Rough figures, taken from calculations and perturbed at random

## Al$_{2}$O$_{3}$ [C2/m, monoclinic], vacancy-mediated N diffusion on the O sublattice, θ-phase, q = -1
approximate HSE06 results
remark: At the highest saddle the closed shell isn't the lowest electronic state
migration barrier (along [0 1 0]): 4.88 eV

## LiTaO$_{3}$ [R3c, rhombohedral], interstitial Sn diffusion, rhombohedral, q = +4
approximate HSE06 results
remark: In r2SCAN the search met a form with two or more host atoms on other elements' sites, 2.0 eV under the path's top
migration barrier (in all three dimensions): 4.53 eV